Neural-network predictions for possibly hypothetical materials (not first-principles results)

- barium lead sulfide BaPb2S3 (Immm), V_S (q = 0) defect, S-rich: ML-r²SCAN+rVV10 formation energy 2.96 eV
- Sn-terminated 211 MAX-type titanium tin carbide (0001)/rhodium(001) interface: ML-r²SCAN+rVV10 (remark: this method failed a lab check) W_sep 4.26 J/m2
- Ta12Mo3C3N8 (Ima2): ML-DFT (r2SCAN) shear modulus μ 207 GPa
- GeC (F-43m), P_Ge defect: ML-hybrid DFT (HSE06) (remark: further charges may be stable) trap level Et − Ev (+1/0) 2.27 eV
- aluminum phosphate (0001) on tantalum oxynitride (100): ML-r²SCAN+rVV10 (remark: this method failed a lab check) W_sep 1.97 J/m2
- crystalline Nb3MoN4–amorphous zirconia interface, interfacial oxygen 2 nm⁻²: ML-DFT (r2SCAN) (remark: a learned potential made the glass; this method failed a lab check) EWF 4.18 eV
- Na3BiSb2Se6 (10-1) (P-1): ML-DFT (r2SCAN) valence band maximum below the vacuum level 4.92 eV
- Ti2MoRu5B2 (P4/mbm): ML-DFT (r2SCAN) formation energy -0.58 eV/atom
- yttrium nickel germanide Y2NiGe2 (P6_3/mmc), (10-11) slab: ML-DFT (r2SCAN) surface formation energy 1.32 J/m2
- titanium boride Ti2B (I4/m), (211) slab: ML-DFT (r2SCAN) surface formation energy 2.46 J/m2
- intermetallic Sr3V (101) (I4/mmm): ML-DFT (r2SCAN) WF 2.59 eV
- non-crystalline Si–Y–Al–O–N (31.2 at.% Si, 3.9 at.% Y, 3.5 at.% Al, 37.5 at.% O and 24 at.% N): ML-DFT (r2SCAN) (remark: a learned potential made the glass) estimated E_gap (incl. tail states) 3.53 eV
- Na2Mg2V2CoPO12 (Iba2): ML-DFT (r2SCAN) electronic contribution to the dielectric constant 3.63
- aluminum antimonide (001) contacted by titanium aluminum carbide 312: ML-DFT (r2SCAN) interface energy 0.21 J/m2
- Fe3CuAg9P4Pt3N12 (Pm): ML-DFT (r2SCAN) bulk modulus K 151 GPa
- cadmium selenide (0001) contacted by osmium: ML-DFT (r2SCAN) interface energy 1.94 J/m2
- intermetallic AlNi2Co3 (Cmmm): ML-DFT (r2SCAN) shear modulus μ 94 GPa
- amorphous Dy68Si19Al13 oxide: ML-DFT (r2SCAN) (remark: a learned potential made the glass) E_form -3.25 eV/atom
- silicon(100)/rubidium auride oxide (110) interface: ML-r²SCAN+rVV10 with HSE06 band edges valence-band offset (Si minus Rb3AuO) 0.27 eV
- amorphous Si84La16 oxynitride with 80% N: ML-r²SCAN+rVV10 (remark: a learned potential made the glass) E_form -1.56 eV/atom
- interface of potassium tantalate with PbSn0.5Ti0.5O3, (001) orientation, at the in-plane lattice constant of NaTa0.5Sb0.5O3: an ML model of a dielectric-dependent hybrid + SOC (remark: this method failed a lab check) valence-band offset (KTaO3 minus PbSn0.5Ti0.5O3) -1.16 eV
- rock salt-type potassium chloride (110)/Cu3Au(111) interface: ML-r²SCAN+rVV10 with HSE06 band edges n-SBH 2.91 eV
- non-crystalline FeAsTe (atomic ratio Fe:As:Te = 32:24:44): ML-r²SCAN with HSE06's shift (remark: a learned potential made the glass; this method failed a lab check) estimated Tauc gap energy ET 1.18 eV
- Rb3Si2Ag3Se2O11 (Cm), Rb_i defect, in the growth that favours it most: ML-r²SCAN+rVV10 with HSE06 band edges (remark: further charges may be stable) formation energy with the Fermi level at midgap 1.86 eV